Output of a DFT surrogate for real and hypothetical materials.

[ML-r²SCAN] a-(SiO2)0.51(MgO)0.49 (remark: a learned potential made the glass): predicted bandgap with tail states = 4.26 eV
[ML-HSE06] amorphous Ti55As45 oxynitride with 34% N (remark: a learned potential made the glass): predicted bandgap with tail states = 2.76 eV